Estimates, from a fitted model

ML-estimated band gap [eV]
copper aluminum oxide CuAl12O19 is 4.43
monoclinic ScAs2H7CNO8 (P2/c) is 4.90
monoclinic AuCl4Cs (C2/c) is 2.44
LuRbSe3Zn is 2.54
Rb3Sb1.8Bi0.2Cl9 is 2.74
PNiPbO5 is 3.45
K2Li4Fe2O5 is 2.53
beryllium gallium oxide BeGa2O4 is 5.65
KTa2.91Nb0.09Te2O12 is 3.95
Pb0.1Sn0.9S0.92 is 1.05
LaCu2O4 is 0.84
bismuth neodymium selenide Bi1.91Nd0.09Se3 is 0.46
cesium rubidium niobium oxide Cs1.5Rb0.5Nb4O11 is 3.54
hexagonal samarium cobalt oxide Sm0.9Co1.1O3 (P6_3cm) is 1.27
aluminum manganese nitride Al0.7Mn0.3N is 3.14
Sb2Se2.75S0.25 is 1.17